# Surrogate-model predictions for known or invented materials

ML-DFT-r2SCAN predicts that amorphous In15Mo70Zr15 (remark: a learned potential made the glass; the modulus is about 15% above a fully relaxed glass's) has a Young's modulus of 121 GPa.